Hf2InCo (space group R-3m) | ML-r2SCAN | width of the photon-energy range with hyperbolic dispersion 0.00 eV
La2Ir3CuSb4 (space group P-4m2) | ML-r2SCAN | width of the photon-energy range with hyperbolic dispersion 0.00 eV
GaSi3Sn3BiPd (space group R3m, no. 160) | ML-r2SCAN | width of the photon-energy range with hyperbolic dispersion 0.00 eV
SrMgZnGa2 (space group I-4m2, no. 119) | ML-r2SCAN | width of the photon-energy range with hyperbolic dispersion 0.00 eV
MoCo2Zn2 (space group Cmmm, no. 65) | ML-r2SCAN | width of the photon-energy range with hyperbolic dispersion 0.00 eV
MgSc3Ag4Pt2Au8 (space group C2/m, no. 12) | ML-r2SCAN | width of the photon-energy range with hyperbolic dispersion 0.00 eV
BaZnAgAu2 (space group C2/m) | ML-r2SCAN | width of the photon-energy range with hyperbolic dispersion 0.00 eV
Zr3Mn2Zn4O3 (space group P4/mmm, no. 123) | ML-r2SCAN | width of the photon-energy range with hyperbolic dispersion 0.01 eV